| Crystal | Symmetry | System | Method | Result |
|---|---|---|---|---|
| Am2AlGaO6 | P321 | at 300 K | ML-r2SCAN | isotopically pure lattice thermal conductivity 4.6 W/(m K) |
| SrAcMgAsO6 | P4/nmm | temperature: 300 | ML-r2SCAN | mean lattice thermal conductivity with one isotope of each element at 300 K by the Boltzmann equation in r2SCAN 5.6 W/(m K) |
| ScCsSe2 | R-3m | - | ML-r2SCAN | mean lattice thermal conductivity with one isotope of each element at 300 K by the Boltzmann equation in r2SCAN 2.81 W/(m K) |
| MnLi2O2 | P63/mmc | absolute temperature 300 K | ML-r2SCAN | isotopically pure lattice thermal conductivity 8.9 W/(m K) |
| ThSr2O4 | Pbam | - | ML-r2SCAN | mean lattice thermal conductivity with one isotope of each element at 300 K by the Boltzmann equation in r2SCAN 6.6 W/(m K) |
| DyHoGa2Br12 | C2/m | - | ML-r2SCAN+rVV10 | mean lattice thermal conductivity with one isotope of each element at 300 K by the Boltzmann equation in r2SCAN 0.316 W/(m K) |
| Pb3Si2O7 | R-3c | at 300 K | ML-r2SCAN+U | isotopically pure lattice thermal conductivity 0.90 W/(m K) |
| AuTe2O5 | C2/c | absolute temperature 300 K | ML-r2SCAN+rVV10 | isotopically pure lattice thermal conductivity 2.35 W/(m K) |
| TiPO4 | Pnma | absolute temperature 300 K | ML-r2SCAN+U | isotopically pure lattice thermal conductivity 10.0 W/(m K) |
| Sn2Bi2O7 | Fd-3m | absolute temperature 300 K | ML-r2SCAN | isotopically pure lattice thermal conductivity 1.75 W/(m K) |
| Sn3Sc3NaK2O12 | Cc | absolute temperature 300 K | ML-r2SCAN | isotopically pure lattice thermal conductivity 3.9 W/(m K) |
| LiK2CsTe2 | C2/c | absolute temperature 300 K | ML-r2SCAN | isotopically pure lattice thermal conductivity 0.66 W/(m K) |
| MgCaCs2As2 | P-4m2 | temperature: 300 | ML-r2SCAN+rVV10 | mean lattice thermal conductivity with one isotope of each element at 300 K by the Boltzmann equation in r2SCAN 1.69 W/(m K) |
| Sc2TeO6 | P42/mnm | - | ML-r2SCAN | mean lattice thermal conductivity with one isotope of each element at 300 K by the Boltzmann equation in r2SCAN 17.7 W/(m K) |
| ScCeCsS5 | Cmcm | - | ML-r2SCAN+rVV10 | mean lattice thermal conductivity with one isotope of each element at 300 K by the Boltzmann equation in r2SCAN 1.99 W/(m K) |
| Pt3MnO6 | Cmmm | absolute temperature 300 K | ML-r2SCAN+U | isotopically pure lattice thermal conductivity 31.9 W/(m K) |